{"compound": "monoclinic gallium oxide Ga2O3", "space_group": "No. 12", "system": "tantalum substituting for gallium", "method": "an ML model of the study of a defect (r²SCAN, against HSE06's band edges)", "remark": "further charges may be stable", "defect formation energy (DFE) with EF at the center of the band gap, under defect-favoring growth conditions [eV]": -1.4}
{"compound": "orthorhombic tantalum magnesium selenide Ta2Mg3Se8", "space_group": "No. 55", "system": "tantalum on the magnesium site, under the most favorable growth conditions for the defect", "method": "ML-r²SCAN with HSE06 band edges", "remark": "further charges may be stable", "midgap formation energy [eV]": 0.3}
{"compound": "VZn3Ga3Cu2S9", "space_group": "P21", "system": "Zn on Cu's site, in the growth that favours it most", "method": "ML-r²SCAN+rVV10 with HSE06 band edges", "remark": "further charges may be stable", "midgap formation energy [eV]": 0.3}
{"compound": "monoclinic Cu3POSe3", "space_group": "No. 8", "system": "fluorine substituting for selenium, under the most favorable growth conditions for the defect", "method": "ML-r²SCAN with HSE06 band edges", "remark": "further charges may be stable", "midgap formation energy [eV]": 1.3}
{"compound": "tetragonal HgMgSi2P4", "space_group": "No. 82", "system": "phosphorus on the magnesium site, under the most favorable growth conditions for the defect", "method": "ML-r²SCAN+rVV10 with HSE06 band edges", "remark": "further charges may be stable", "midgap formation energy [eV]": 1.9}
{"compound": "orthorhombic calcium indium telluride CaIn2Te4", "space_group": "No. 66", "system": "nickel substituting for indium, under the most favorable growth conditions for the defect", "method": "ML-r²SCAN with HSE06 band edges", "remark": "further charges may be stable", "midgap formation energy [eV]": 1.0}
{"compound": "orthorhombic Ca2ScO6As", "space_group": "No. 36", "system": "vacancy on the arsenic sublattice, under the most favorable growth conditions for the defect", "method": "ML-r²SCAN with HSE06 band edges", "remark": "further charges may be stable", "midgap formation energy [eV]": 5.3}
{"compound": "monoclinic bismuth scandium oxide BiSc3O6", "space_group": "No. 11", "system": "interstitial beryllium", "method": "an ML model of the study of a defect (r²SCAN, against HSE06's band edges)", "remark": "further charges may be stable", "defect formation energy (DFE) with EF at the center of the band gap, under defect-favoring growth conditions [eV]": 1.7}